Estimates for ideal, clean interfaces

At the ML-predicted r²SCAN+rVV10 level, cubic ThSe(100) grown on tetragonal CuAlS2(110) (remark: this method failed a lab check: work of separation) shows a work of separation of 0.78 J/m².
At the ML-predicted r²SCAN+rVV10 level, cubic Rh(100) grown on tetragonal Ti4O5(001) shows a work of separation of 3.85 J/m².
According to ML-predicted r²SCAN+rVV10, tetragonal BaTe3(100) grown on rhombohedral RbLaSe2(0001) has a work of separation of 0.32 J/m².
According to ML-predicted r²SCAN+rVV10, Pmmn Cu3Al(100) on P6/mmm ThIr5(11-21) has a work of separation of 4.08 J/m².
According to ML-predicted r²SCAN+rVV10, rhombohedral HgIn(01-12) grown on cubic KBr(100) (remark: this method failed a lab check: work of separation) has a work of separation of 0.28 J/m².
According to ML-predicted r²SCAN+rVV10, Pm-3m VTc(100) on P41212 Ti5Si4(101) has a work of separation of 5.24 J/m².
According to ML-predicted r²SCAN+rVV10, W(100) (Im-3m) grown on cubic HoRh(100) has a work of separation of 5 J/m².
According to ML-predicted r²SCAN+rVV10, trigonal SiTe2(10-10) grown on tetragonal NbP(103) has a work of separation of 1.05 J/m².
At the ML-predicted r²SCAN+rVV10 level, cubic NbO(100) grown on tetragonal Ta2Ni(110) shows a work of separation of 4.46 J/m².
According to ML-predicted r²SCAN+rVV10, Ga(010) deposited on PbF2(110) (remark: this method failed a lab check: a work of adhesion's change between two substrates) has a work of separation of 0.55 J/m².
At the ML-predicted r²SCAN+rVV10 level, monoclinic Pd7Se2(001) grown on cubic YN(100) (remark: this method failed a lab check: work of separation) shows a work of separation of 1.83 J/m².
At the ML-predicted r²SCAN+rVV10 level, hexagonal ZrTe(10-11) grown on cubic Ni3Si(100) shows a work of separation of 3.61 J/m².
According to ML-predicted r²SCAN+rVV10, rhombohedral HgIn(10-14) grown on hexagonal ZnS(10-10) [4H polytype] (remark: this method failed a lab check: work of separation) has a work of separation of 0.8 J/m².
According to ML-predicted r²SCAN+rVV10, hexagonal Hf5Si3(0001) grown on rhombohedral CdCl2(0001) (remark: this method failed a lab check: work of separation) has a work of separation of 1.51 J/m².
According to ML-predicted r²SCAN+rVV10, hexagonal Co(0001) grown on orthorhombic BiNbO4(010) (remark: this method failed a lab check: work of separation) has a work of separation of 0.57 J/m².
According to ML-predicted r²SCAN+rVV10, trigonal Sc2C(01-11) grown on monoclinic GdNbO4(110) (remark: this method failed a lab check: work of separation) has a work of separation of 1.85 J/m².